Estimated by a model fitted to DFT

When the As<sub>O</sub>–Cu<sub>i</sub> complex in rutile titania is calculated with estimated HSE06 (remark: shallow levels aren't counted), the (+2/+4) charge transition level above the VBM is 1.77 eV.